Estimates from a network trained on simulations for possibly hypothetical materials (not calculations)

ML-r²SCAN+rVV10 run on (001) InICl2 surface [C2/m, #12] finished: ionization potential (IP) = 7.31 eV